1. AgCoPO4 in #62: ML-r2SCAN+rVV10 formation energy -1.72 eV/atom
2. U4Tc7Si6 (01-12) surface in #146: ML-r²SCAN adsorption energy of N by r2SCAN -1.93 eV
3. film of Ni2In3 on 4H-SiC(000-1): ML-r²SCAN interface energy 1.67 J/m²
4. GeTeS glass (atomic ratio Ge:Te:S = 63:20:17): ML-r2SCAN with HSE06's shift (remark: a learned potential made the glass; this method failed a lab check) estimated Tauc gap 0.38 eV
5. BaYAgS3 (511) surface in #63, from the bulk band edges: ML-r2SCAN+rVV10 ionization potential 4.64 eV
6. Ta36AuSi17C18 in P-6m2, (11-20) surface: ML-r²SCAN work function 4.17 eV
7. XePd2O2F10 in #14: ML-r2SCAN+rVV10 shear modulus 16.2 GPa
8. Na8La4Pu3NpO24 in #123: ML-HSE estimated band gap 2.36 eV
9. K2PaOCl5 in #107: ML-r2SCAN+rVV10 hole mass 2.84 m_e
10. monoclinic yttrium tantalate (001)/kesterite CZTS(001) heterointerface: ML-r2SCAN+rVV10 with HSE06 band edges valence offset (film less substrate) -3.32 eV
11. junction between InGaAs (37.5% In) and GaAsP (75% P), strained to GaAs0.375P0.625 (110): ML-HSE06 + spin-orbit coupling (remark: this method failed a lab check) hole barrier from the first layer into the second 0.72 eV
12. K3BiHg2O6 in C2/m: ML-HSE electronic permittivity 3.89